Provenance: each value below was estimated by a machine-learned model emulating the named method, and none was calculated or measured. Some random noise has been added.

Property: work of separation (relaxed, with the impurity staying on whichever surface gives the lower energy); system: tetragonal zirconia-type HfO₂(101) covered first with 7.4 hydrogen atoms per square nanometre and then with Nb(110) (remark: not checked against measurements); ML-estimated DFT (r2SCAN) value: about 1.0 J/m^2.
According to ML-estimated r2SCAN+rVV10, the work of separation for MoSi₂(001) covered first with chlorine at a coverage of 0.18 ML and then with Re(0001) (remark: this method has passed no lab check, and failed one on pairs that react) equals 2.18 J/m^2.
Within ML-estimated r2SCAN+rVV10, the relaxed separation energy per unit area for TiN(001) on LaPO₄(010) with 0.39 ML of hydrogen trapped beneath the film (remark: this method failed a lab check: a work of adhesion's change between two substrates) comes to 0.61 J/m^2.
If ML-estimated DFT (r2SCAN) is used for the Au(001)/MoO₂(010) interface with silicon impurities at 4.3e14 cm⁻² (remark: not checked against measurements), the resulting relaxed separation energy per unit area is 0.6 J/m^2.
Modelling the Au(001)/IrO₂(101) junction incorporating 1.0e15 hydrogen atoms per square centimetre (remark: not checked against measurements) with ML-estimated DFT (r2SCAN), one finds that the work of separation after relaxation is 0.55 J/m^2.
